- Na4Br2Se [I4/mmm]: ML-estimated lattice parameter c ~ 11.80 ångströms
- Ba3Na3AlSb4 [P63mc]: ML-estimated lattice parameter c ~ 6.88 ångströms